Estimates, from a fitted model

# ML-estimated mean atomic volume [Å³/atom]; ML-estimated bulk modulus [GPa]; ML-estimated characteristic Debye temperature [K]; ML-estimated elastic modulus E [gigapascals]
Co2Ga9 is 15.74 96 330 133
Tb5O10S2I3 is 18.34 68 260 76
Fe0.8In0.2P is 13.63 142 500 226
Mg5P6H22N2O22 (space group P-1) is 9.71 33.5 440 51
KAuSe2O8 is 15.01 26.8 230 39.8
Cs2TbO3 is 22.2 49.0 210 52
NiCa3Sb2O9 is 11.88 153 510 187
NbNF2 is 14.02 33.8 330 82